{"formula": "In0.5625Al0.1875Ga0.25As/InAs interface, (001) orientation, at the in-plane lattice constant of In0.875Al0.125As", "xc": "ML-HSE06 + spin-orbit coupling", "remark": "this method failed a lab check", "CBM of the second layer relative to the first layer [eV]": -0.3}
{"formula": "CdSSe (Se content 56.25%)/InAlAs (In content 68.75%) interface, (001) orientation, at the in-plane lattice constant of InAs", "xc": "ML-HSE06 + spin-orbit coupling", "remark": "this method failed a lab check", "CBM of the second layer relative to the first layer [eV]": 0.1}
{"formula": "Si0.8125Ge0.1875/Si0.96875Sn0.03125 on Si0.625Ge0.375(001)", "xc": "ML-HSE06 + spin-orbit coupling", "remark": "this method failed a lab check", "CBM of the second layer relative to the first layer [eV]": -0.1}
{"formula": "GaAsP (P content 12.5%)/AlAs interface, (001) orientation, at the in-plane lattice constant of AlAs", "xc": "ML-HSE06 + spin-orbit coupling", "remark": "this method failed a lab check", "CBM of the second layer relative to the first layer [eV]": 0.1}